# Predictions of a model fitted to DFT for real and hypothetical materials

Zn0.875Cd0.125Se/ZnSe0.8125Te0.1875 heterojunction, coherently strained to (001)-oriented Zn0.875Cd0.125Se by ML-HSE06+SOC (remark: this method failed a lab check) → valence band offset Ev(Zn0.875Cd0.125Se) − Ev(ZnSe0.8125Te0.1875) -0.31 eV
In0.375Ga0.625N/GaN on GaN(0001) by ML-HSE06+SOC (remark: this method failed a lab check) → valence band offset Ev(In0.375Ga0.625N) − Ev(GaN) 0.43 eV
Zn0.875Mg0.125Se/Hg0.125Mg0.875S on Ge(110) by ML-HSE06+SOC (remark: this method failed a lab check) → valence band offset Ev(Zn0.875Mg0.125Se) − Ev(Hg0.125Mg0.875S) 1.08 eV
Cd0.5Mg0.5S0.9375Se0.0625/ZnSe heterojunction, coherently strained to (001)-oriented Si0.5Ge0.5 by ML-HSE06+SOC (remark: this method failed a lab check) → valence band offset Ev(Cd0.5Mg0.5S0.9375Se0.0625) − Ev(ZnSe) -0.92 eV
In0.8125Al0.1875As0.875Sb0.125/GaSb heterojunction, coherently strained to (001)-oriented In0.8125Ga0.1875Sb by ML-HSE06+SOC (remark: this method failed a lab check) → valence band offset Ev(In0.8125Al0.1875As0.875Sb0.125) − Ev(GaSb) -0.38 eV
In0.375Ga0.625As0.875Sb0.125/In0.25Ga0.75As heterojunction, coherently strained to (001)-oriented InP by ML-HSE06+SOC (remark: this method failed a lab check) → valence band offset Ev(In0.375Ga0.625As0.875Sb0.125) − Ev(In0.25Ga0.75As) 0.07 eV
In0.0625Ga0.9375Sb/In0.5Al0.5As0.6875P0.3125 heterojunction, coherently strained to (110)-oriented InAs by ML-HSE06+SOC (remark: this method failed a lab check) → valence band offset Ev(In0.0625Ga0.9375Sb) − Ev(In0.5Al0.5As0.6875P0.3125) 0.87 eV
In0.1875Ga0.8125As/Al0.25Ga0.75As0.4375P0.5625 heterojunction, coherently strained to (001)-oriented GaAs by ML-HSE06+SOC (remark: this method failed a lab check) → valence band offset Ev(In0.1875Ga0.8125As) − Ev(Al0.25Ga0.75As0.4375P0.5625) 0.39 eV
InAs0.9375Sb0.0625/In0.125Ga0.875Sb heterojunction, coherently strained to (001)-oriented GaSb by ML-HSE06+SOC (remark: this method failed a lab check) → valence band offset Ev(InAs0.9375Sb0.0625) − Ev(In0.125Ga0.875Sb) -0.55 eV
GaAs0.9375P0.0625/In0.3125Al0.6875P on GaAs(001) by ML-HSE06+SOC (remark: this method failed a lab check) → valence band offset Ev(GaAs0.9375P0.0625) − Ev(In0.3125Al0.6875P) 0.79 eV
In0.75Ga0.25As/In0.6875Ga0.3125As0.5625Sb0.4375 heterojunction, coherently strained to (001)-oriented GaSb by ML-HSE06+SOC (remark: this method failed a lab check) → valence band offset Ev(In0.75Ga0.25As) − Ev(In0.6875Ga0.3125As0.5625Sb0.4375) -0.26 eV
Mg0.375Zn0.625O/Al0.25Ga0.75N heterojunction, coherently strained to (0001)-oriented In0.125Ga0.875N by ML-HSE06+SOC (remark: this method failed a lab check) → valence band offset Ev(Mg0.375Zn0.625O) − Ev(Al0.25Ga0.75N) -0.16 eV
AlSb/Al0.875Ga0.125As heterojunction, coherently strained to (001)-oriented GaAs by ML-HSE06+SOC (remark: this method failed a lab check) → valence band offset Ev(AlSb) − Ev(Al0.875Ga0.125As) 1.23 eV
In0.8125Al0.1875As/In0.3125Al0.6875As heterojunction, coherently strained to (001)-oriented InP by ML-HSE06+SOC (remark: this method failed a lab check) → valence band offset Ev(In0.8125Al0.1875As) − Ev(In0.3125Al0.6875As) 0.27 eV
In0.6875Ga0.3125As/InAs0.8125P0.1875 on GaSb(001) by ML-HSE06+SOC (remark: this method failed a lab check) → valence band offset Ev(In0.6875Ga0.3125As) − Ev(InAs0.8125P0.1875) 0.15 eV
In0.8125Ga0.1875As/In0.125Ga0.875As on InP(001) by ML-HSE06+SOC (remark: this method failed a lab check) → valence band offset Ev(In0.8125Ga0.1875As) − Ev(In0.125Ga0.875As) -0.04 eV